Rough figures, taken from calculations and perturbed at random

α-Al$_{2}$O$_{3}$ [R$\bar{3}$c], complex of a Cl dopant on an O site and a Ca dopant on an Al site / approximate HSE06 / binding energy (positive if they attract) (between neutral defects): 7.95 eV
HfZrO4 [Pc], N on O's site next to Si on Hf's site, an ordered alloy / approximate HSE06 / transition level above valence band (+3/+2): 2.3 eV
GaN [P63mc], In migration by the interstitial mechanism, wurtzite, charge +1 / approximate r2SCAN (remark: In r2SCAN a form with the displaced host atom further from the guest, or the host further rearranged, lies up to 0.2 eV below the lowest compact form) / migration barrier (within the (0 0 1) plane): 1.31 eV
monoclinic HfO$_{2}$ [P2$_{1}$/c], complex of a Zr dopant on a Hf site and a Sc dopant on a Hf site / approximate HSE06 / transition level above valence band (+1/0): -0.14 eV
monoclinic Ga$_{2}$O$_{3}$, complex of a C dopant on an O site and an Al dopant on a Ga site / approximate HSE06 (remark: Al_Ga–C_O(+4) has rearranged away from the named sites; C_O(+5) may not be converged) / binding energy (positive if they attract) (Fermi level at the host's own trapped hole's level): -0.31 eV
CdTe [F-43m], He migration by the interstitial mechanism, zinc-blende, charge 0 / approximate r2SCAN / migration barrier (in all three dimensions): 0.84 eV
monoclinic ZrO$_{2}$ [P2$_{1}$/c], complex of a Sc dopant on a Zr site and a C dopant on an O site / approximate HSE06 (remark: C_O(+6) may not be converged; the host may rearrange around Sc_Zr(+1)) / binding energy (positive if they attract) (Fermi level at the host's own trapped hole's level): 1.29 eV
4H-SiC, complex of a S dopant on a C site and a Mg dopant on a Si site / approximate HSE06 / binding energy (positive if they attract) (between neutral defects): 6.11 eV
zinc-blende InP [F$\bar{4}$3m], complex of a P-on-In antisite defect and a Be dopant on an In site / approximate HSE06 / transition level above valence band (+1/0): 1.2 eV
diamond-cubic Ge, complex of Sn on a lattice site and Sn on a lattice site / approximate HSE06 / binding energy (positive if they attract) (between neutral defects): 0.32 eV
zinc-blende GaP, interstitial Hf (Hf$_{i}$) diffusion, neutral charge state, unpaired electrons: 2 / approximate r2SCAN / migration barrier (in all three dimensions): 0.92 eV
α-quartz SiO2 [P3221], F on O's site next to a vacancy of Si / approximate HSE06 / transition level above valence band (+1/0): 2.2 eV
tetragonal HfSiO$_{4}$ [I4$_{1}$/amd], complex of a N dopant on an O site and a F dopant on an O site / approximate HSE06 / binding energy (positive if they attract) (F_O(+1) + N_O(0) → F_O–N_O(+1)): 0.38 eV
periclase (MgO), complex of H at an interstitial site and a B dopant on a Mg site / approximate HSE06 (remark: at or just beyond a band edge in HSE06) / transition level below conduction band (0/-2): -0.32 eV
ZrSiO4 [I41/amd], N on O's site / approximate HSE06 (remark: the host may rearrange around N_O(+4)) / transition level below conduction band (+4/+2): 5.84 eV
wurtzite ZnO [P63mc], Li on Zn's site next to S on O's site / approximate HSE06 / transition level above valence band (+1/-1): 1.47 eV
zinc-blende BN, interstitial S (S$_{i}$) diffusion, neutral charge state / approximate r2SCAN / migration barrier (in all three dimensions): 5.17 eV
LaAlO3 [R-3c], Cu migration by the interstitial mechanism, rhombohedral, charge +2, unpaired electrons: 1 / approximate r2SCAN / migration barrier (in all three dimensions): 1.66 eV
bixbyite In$_{2}$O$_{3}$, migration of the Ca$_{In}$–V$_{In}$ pair, 4- charge state / approximate HSE06 (remark: The guest and the vacancy have formal charges of one sign, so they may repel, and be kept together only by the definition) / migration barrier (in all three dimensions): 2.64 eV